Surrogate-model predictions

Calculations on iodine replacing a germanium atom paired with substitutional phosphorus on the germanium sublattice in Ge-I with ML-HSE06 (remark: shallow levels aren't counted) yield a CBM-referenced depth of ε(+1/0) of 0.18 eV. With ML-estimated HSE06, we obtain for Zn in place of one Ga atom paired with a Be_i interstitial in beta-Ga2O3 (remark: shallow levels aren't counted) a transition level above valence band (+2/+1) of 0.16 eV. With ML-HSE06, we obtain for Ni substituting for Hf paired with K substituting for Hf at nearest-neighbour distance in HfO2 (Pca21) (remark: shallow levels aren't counted) a transition level below conduction band (-1/-2) of 4.28 eV. Calculations on Ge on Al's site next to interstitial Li in θ-Al2O3 with ML-estimated HSE06 yield a binding energy (positive if they attract) (Ge_Al(+1) + Li_i(+1) → Ge_Al–Li_i(+2)) of -0.55 eV. With ML-estimated r2SCAN, we obtain for diffusing C interstitials, q = 0 in Si2N2O (orthorhombic) a long-range migration barrier of 1.95 eV. Calculations on the Al_Si substitutional defect in the first coordination shell of the Mg_C substitutional defect in 4H-SiC (P63mc) with ML-HSE06 yield a binding energy, neutral complex from neutral partners of 1.91 eV. With surrogate HSE06, we obtain for interstitial Co with charge -1 in Y2O3 (bixbyite) a long-range migration barrier of 1.17 eV. With ML-predicted HSE06, we obtain for In on the Ga site beside Cl substituting for N in hexagonal GaN a binding energy (positive if they attract) (Cl_N(0) + In_Ga(0) → Cl_N–In_Ga(0)) of 0.25 eV. Calculations on the Si vacancy directly beside Zn occupying one Si site in alpha-quartz SiO2 with ML-estimated HSE06 (remark: shallow levels aren't counted) yield a transition level above valence band (-2/-4) of 5.7 eV. With estimated HSE06, we obtain for the -1 state of the Co interstitial in SiGe (F-43m) (ordered zinc-blende) a rate-limiting migration barrier of 0.61 eV. With estimated HSE06, we obtain for a nearest-neighbor pair of a Mn atom at an interstitial site and substitutional Lu on the Mo sublattice in molybdenite (MoS2) (P63/mmc) (remark: shallow levels aren't counted) a CBM-referenced depth of ε(+1/0) of 0.24 eV. With ML-HSE06, we obtain for a complex of an empty Si lattice site and an extra N atom between lattice sites at nearest-neighbour separation in silicon a binding energy (positive if they attract) (v_Si(0) + N_i(0) → v_Si–N_i(0)) of 2.83 eV.